Predictions of a model fitted to DFT for real and hypothetical materials (not simulated directly).

K0.5Ag0.5TaO3/NaNbO3 heterojunction, strained to CaZr0.5Ge0.5O3 (001) | an ML model of a dielectric-dependent hybrid + SOC (remark: this method failed a lab check) | band offset CBM(NaNbO3) − CBM(K0.5Ag0.5TaO3): -0.41 eV